Properties predicted by machine learning for known or invented materials (not simulated directly)

crystal & space group & case & functional & result \\
\hline
CsZn2P3Au2 & P4/mmm & for T = 300 K & ML-DFT (r2SCAN) & median speed of heat-carrying phonons 1.56 km/s \\
SrNiPdZn & R3m & - & ML-DFT (r2SCAN) & spectral width of the indefinite-permittivity range 0.000 eV \\